# Approximate values from a learned model for possibly hypothetical materials (not first-principles results)

Task: estimate the ML-r2SCAN+rVV10 result for Al2Zn2Ge4P2S7 (Pna21, orthorhombic) (temperature: 300 K).
Answer: lattice thermal conductivity without isotope scattering 7 W/m-K

Q: What does ML-r2SCAN give for Bi2Zn(SeO4)2(TeO3)2 (P21/c, monoclinic) (temperature: 300 K)?
A: The lattice thermal conductivity without isotope scattering is 1.1 W/m-K.

Task: estimate the ML-r2SCAN+rVV10 result for LaPS4 (I41/acd, tetragonal) (temperature: 300 K).
Answer: lattice thermal conductivity without isotope scattering 2.2 W/m-K

Task: estimate the ML-r2SCAN+U result for MgVF6 (C2/m, monoclinic) (temperature: 300 K).
Answer: lattice thermal conductivity without isotope scattering 4 W/m-K

Q: What does ML-r2SCAN give for Ba2Si2Sn4P6O29 (R-3, rhombohedral) (temperature: 300)?
A: The isotope-pure κph at T = 300 K, averaged over directions (BTE, r2SCAN) is 2.6 W/m-K.

Q: What does ML-r2SCAN+U give for Be6ZnNiO8 (P4/mmm) (at 300 K)?
A: The lattice thermal conductivity without isotope scattering is 58 W/m-K.

Q: What does ML-r2SCAN give for SrIn4Se7 (Pc, monoclinic) (temperature: 300)?
A: The isotope-pure κph at T = 300 K, averaged over directions (BTE, r2SCAN) is 0.4 W/m-K.

Task: estimate the ML-r2SCAN result for Ca4Ta2O9 (P-3c1, trigonal) (temperature: 300 K).
Answer: lattice thermal conductivity without isotope scattering 5 W/m-K

Q: What does ML-r2SCAN+rVV10 give for CsErSiSe4 (P312, trigonal) (temperature: 300 K)?
A: The lattice thermal conductivity without isotope scattering is 0.8 W/m-K.

Q: What does ML-r2SCAN give for ZnTeO4 (P2/c, monoclinic) (temperature: 300 K)?
A: The lattice thermal conductivity without isotope scattering is 6 W/m-K.

Task: estimate the ML-r2SCAN+rVV10 result for LaBiTc2O10 (Pc) (at 300 K).
Answer: lattice thermal conductivity without isotope scattering 0.8 W/m-K

Task: estimate the ML-r2SCAN result for ZnGa2Se4 (P-42m) (at 300 K).
Answer: lattice thermal conductivity without isotope scattering 10 W/m-K

Q: What does ML-r2SCAN give for Tb4Mn4Sn2Se5N10 (Immm, orthorhombic) (temperature: 300)?
A: The isotope-pure κph at T = 300 K, averaged over directions (BTE, r2SCAN) is 2.7 W/m-K.

Task: estimate the ML-r2SCAN result for YBiTeO6 (C2, monoclinic).
Answer: isotope-pure κph at T = 300 K, averaged over directions (BTE, r2SCAN) 3 W/m-K

Q: What does ML-r2SCAN give for Cd4Si3O10 (Pbca, orthorhombic) (temperature: 300 K)?
A: The lattice thermal conductivity without isotope scattering is 1.7 W/m-K.

Q: What does ML-r2SCAN give for SrSb4O11 (P6322, hexagonal) (temperature: 300)?
A: The isotope-pure κph at T = 300 K, averaged over directions (BTE, r2SCAN) is 9 W/m-K.